Rough figures, taken from calculations and perturbed at random

Q: What does approximate HSE06 give for beryllium replacing a gallium atom paired with zinc on the gallium site in zinc-blende GaAs?
A: The binding energy with the Fermi level at mid-gap is 0.12 eV.

Q: What does approximate HSE06 give for Se on Si's site next to interstitial O in silicon?
A: The complex binding energy, Se_Si(+1) + O_i(0) → Se_Si–O_i(+1) is 0.06 eV.

Q: What does approximate HSE06 give for the Ge_Zr-V_Zr complex in monoclinic ZrO2 (remark: Ge_Zr–v_Zr(-4) may not be converged; v_Zr can rearrange into a lower defect)?
A: The binding energy for E_F pinned at mid-gap is 0.45 eV.

Task: estimate the approximate HSE06 result for S on P's site next to a vacancy of In in zinc-blende InP [F-43m] (remark: S_P–v_In(+1) can rearrange into a lower defect; S_P–v_In can rearrange into a lower defect; v_In(0) can rearrange into a lower defect; the host may rearrange around v_In(0); v_In can rearrange into a lower defect).
Answer: binding energy (positive if they attract) (Fermi level at the valence band's top) 0.16 eV

Task: estimate the approximate HSE06 result for Al on the Hf sublattice directly beside F at an interstitial site in monoclinic HfO2 (remark: Al_Hf–F_i can rearrange into a lower defect; F_i can rearrange into a lower defect).
Answer: binding energy for E_F pinned at mid-gap -0.05 eV

Task: estimate the approximate HSE06 result for Al on the Ti sublattice in the first coordination shell of the O monovacancy in tetragonal SrTiO3 [I4/mcm] (remark: sensitive to the host's soft mode; the perfect host can distort, which the reference lacks).
Answer: binding energy (positive if they attract) (between neutral defects) 3.27 eV

Task: estimate the approximate HSE06 result for the Mn_Ga-P_N complex in wurtzite GaN.
Answer: binding energy (positive if they attract) (Mn_Ga(+1) + P_N(0) → Mn_Ga–P_N(+1)) 0.66 eV

Task: estimate the approximate HSE06 result for Ga on Al's site next to interstitial Cu in α-Al2O3.
Answer: Fermi-level-dependent binding energy at mid-gap 0.45 eV

Q: What does approximate HSE06 give for the F_C-N_i complex in 4H-SiC (remark: F_C–N_i can rearrange into a lower defect; N_i can rearrange into a lower defect)?
A: The binding energy (positive if they attract) (Fermi level at the conduction band's bottom) is 2.49 eV.

Task: estimate the approximate HSE06 result for In substituting for Ge paired with N in place of one Ge atom in germanium.
Answer: neutral binding energy 2.08 eV

Q: What does approximate HSE06 give for a complex of substitutional beryllium on the boron sublattice and magnesium substituting for boron in bulk hexagonal BN (remark: Be_B–Mg_B(0) has rearranged away from the named sites)?
A: The neutral binding energy is 1.78 eV.

Task: estimate the approximate HSE06 result for Al on Si's site next to F on O's site in hafnon (HfSiO4) (remark: Al_Si–F_O(-2) has rearranged away from the named sites; the host may rearrange around Al_Si–F_O(-2); the host may rearrange around F_O(-1)).
Answer: binding energy (positive if they attract) (Al_Si(-1) + F_O(-1) → Al_Si–F_O(-2)) -0.65 eV

Task: estimate the approximate HSE06 result for an empty Ga lattice site in the first coordination shell of Cd at a site normally held by Ga in zinc-blende GaP (remark: Cd_Ga–v_Ga can rearrange into a lower defect; v_Ga can rearrange into a lower defect).
Answer: defect-pair binding energy for Cd_Ga(-1) + v_Ga(-2) → Cd_Ga–v_Ga(-3) -0.37 eV

Q: What does approximate HSE06 give for the F_S-W_Mo pair in 2H-MoS2?
A: The binding energy associated with F_S(+1) + W_Mo(0) → F_S–W_Mo(+1) is -0.05 eV.

Task: estimate the approximate HSE06 result for the 1NN complex of Al substituting for Zn with interstitial H in sphalerite ZnTe.
Answer: stabilization energy of the pair in Al_Zn(+1) + H_i(-1) → Al_Zn–H_i(0) 0.69 eV

Q: What does approximate HSE06 give for a complex of C at an O site and Hf on the Ga site in β-Ga2O3 [C2/m] (remark: the host may rearrange around C_O–Hf_Ga(+2))?
A: The charge-conserving binding energy for C_O(+1) + Hf_Ga(+1) → C_O–Hf_Ga(+2) is -0.54 eV.